None of the values below was calculated or measured; each is a machine-learned estimate of what the named method would yield. Some random noise has been added.

Property: association energy (energy released on pairing) for neutral defects; system: the Pd-Ru pair (Pd$_\text{i}$–Ru$_\text{i}$) in elemental silicon-I; ML-HSE06 value: 1.2 eV.
For the Bi_Si substitutional defect at the boundary between Si(001) and a film of VGe$_{2}$ (remark: an idealized interface), the best-site segregation energy at the ML-r2SCAN level of theory is about -1.28 eV.
When an interstitial scandium atom neighboring an arsenic dopant on a zirconium site in monoclinic ZrHfO4 (Pc, alloy in an ordered configuration) is treated with ML-HSE06, the E_b (energy cost of separating the pair) for neutral pair from neutral constituents is 4.03 eV.
As for the Sc_i-Nb_i associate in cubic Y2O3 (Ia-3), the binding energy (positive if they attract) (between neutral defects) with ML-HSE06 comes out at 0.7 eV.
When a single Cl interstitial located at the Ge(001)/LaZn$_{5}$ (relaxed from COD 2233312) boundary (remark: an idealized interface) is treated with ML-r2SCAN, the segregation energy is about -3.3 eV.
The ML-HSE06 prediction for the E_bind (neutral pair from neutral constituents, isolated defects minus complex) of the Cl interstitial adjacent to a substitutional Sn impurity at the W site (Cl_{i}–Sn_{W}) in 2H-WSe2 (P63/mmc) is 0.4 eV.
For the binding energy of the complex (positive means attraction) for neutral defects for the complex formed by interstitial vanadium and an aluminum atom occupying a germanium lattice site in zincblende Si0.5Ge0.5 (F-43m, #216, ordered alloy), the ML-HSE06 value is 1.7 eV.
The binding energy Eb for neutral pair from neutral constituents (energy released on pairing) obtained with ML-HSE06 for the Pt_Ti–Nb_i pair in anatase (titanium dioxide) is 3.9 eV.
